Surrogate-model predictions

ML-estimated HSE06 run on monoclinic HfO2, Li_i–F_O (remark: shallow levels aren't counted) finished: charge-state transition level (0/2-) referenced to the VBM = 5.61 eV
ML-predicted HSE06 run on 4H-SiC, Li_i–Cl_C finished: Eb (Cl_C^3+ + Li_i^1+ → (Cl_C–Li_i)^4+, isolated defects minus complex) = -1.07 eV